Fr2PoBr6 (Fm-3m) was studied in ML-r2SCAN+SOC, where its spin-splitting parameter α of the conduction band equals 0.0000 eV Å. Ca3Pd4Pb4 (Immm) was studied in ML-r²SCAN, where its elastic tensor component C66 equals 21.9 GPa.